The following values are all machine-learning estimates of the named functional's results, rather than calculations or measurements. Some random noise has been added.

We report the estimated HSE06 neutral-pair binding energy for the 1NN complex of B at a site normally held by In with substitutional Te on the O site in In2O3 as 1.64 eV.
For an interstitial Pt atom as a nearest neighbour of the B-on-Ca substitution in CaF2, the pairing energy (isolated neutral defects minus neutral pair, positive if bound) at the estimated HSE06 level of theory is 3.0 eV.
Our estimated HSE06 estimate of the binding energy (drop in energy from two distant neutral defects to one neutral pair) for the 1NN complex of Cu at an interstitial site with a single Ag interstitial in bulk 2H-WSe2 is 0.64 eV.
Turning to a defect pair in GaP (F-43m) with interstitial O next to a single Zr atom replacing Ga, the estimated HSE06 binding energy (drop in energy from two distant neutral defects to one neutral pair) amounts to about 2.4 eV.
Method: estimated HSE06; property: pair binding strength (energy by which the neutral pair lies below its separate neutral constituents); structure: the 1NN complex of Cd substituting for W with one B atom in place of a host W atom in monolayer WSe2; value: 1.2 eV.
